Values estimated by a neural network for real and hypothetical materials (not calculations).

ML-r²SCAN+rVV10 run on Ba3HfSe5 (C2/m) finished: conduction-band effective mass = 0.6 mₑ
ML-r2SCAN run on monoclinic Rb3K(BF4)4 (No. 11) finished: conduction-band effective mass = 0.6 mₑ
ML-r2SCAN run on triclinic manganese hafnium tantalum nitride (MnHf2TaN5) (No. 2) finished: conduction-band effective mass = 0.8 mₑ
ML-r2SCAN run on orthorhombic Cu4ReI2Br5 (No. 59) finished: conduction-band effective mass = 4 mₑ
ML-r²SCAN+rVV10 run on barberiite (NH4BF4) finished: conduction-band effective mass = 0.6 mₑ
ML-r2SCAN run on BaYHO2 (P4/mmm) finished: conduction-band effective mass = 0.8 mₑ
ML-r2SCAN run on orthorhombic Sr4CuAsS3 (No. 55) finished: conduction-band effective mass = 0.5 mₑ
ML-r2SCAN run on rhombohedral Rh2(TeO3)3·3H2O (No. 161) finished: conduction-band effective mass = 2.2 mₑ
ML-r2SCAN run on orthorhombic lanthanum zirconium chromium oxide (La2Zr3Cr3O18) (No. 61) finished: conduction-band effective mass = 7 mₑ
ML-r2SCAN run on monoclinic Bi4O3(GaO3)2 (No. 14) finished: conduction-band effective mass = 1.0 mₑ
ML-r2SCAN run on monoclinic calcium lanthanum oxide (CaLa2O4) (No. 15) finished: conduction-band effective mass = 1.2 mₑ
ML-r²SCAN+rVV10 run on orthorhombic Sr3MgSb2O (No. 71) finished: conduction-band effective mass = 0.3 mₑ
ML-r²SCAN+rVV10 run on triclinic YAsSe4 (No. 2) finished: conduction-band effective mass = 0.6 mₑ
ML-r²SCAN+rVV10 run on orthorhombic Cu8GeS6 (No. 33) finished: conduction-band effective mass = 0.27 mₑ
ML-r²SCAN+rVV10, without spin-orbit coupling, over all directions run on rhombohedral cesium neodymium telluride (CsNdTe2) (No. 166) finished: conduction-band effective mass = 0.5 mₑ
ML-r²SCAN+rVV10 run on trigonal beryllium hafnium bromide (BeHfBr6) (No. 162) finished: conduction-band effective mass = 2.6 mₑ
ML-r²SCAN+U run on monoclinic Cu(NiO)2(PO4)2 (No. 14) finished: conduction-band effective mass = 5 mₑ
ML-r²SCAN+U run on orthorhombic nickel manganese platinum oxide (Ni2MnPtO6) (No. 46) finished: conduction-band effective mass = 2.0 mₑ
ML-r²SCAN+rVV10 run on triclinic Sn13H14O3Se (No. 2) finished: conduction-band effective mass = 0.7 mₑ
ML-r2SCAN run on orthorhombic barium praseodymium strontium sulfide (BaPrSr2S6) (No. 23) finished: conduction-band effective mass = 2.4 mₑ
ML-r2SCAN run on monoclinic Na3YLuAlO6 (No. 15) finished: conduction-band effective mass = 0.5 mₑ
ML-r²SCAN+rVV10 run on Ba2Ca4Al4Bi2Se15 (C2/c) finished: conduction-band effective mass = 1.1 mₑ
ML-r²SCAN+rVV10 run on triclinic C11H6ClMnO4S (No. 2) finished: conduction-band effective mass = 10 mₑ
ML-r²SCAN+rVV10 run on SrCaS6 (C2) finished: conduction-band effective mass = 0.8 mₑ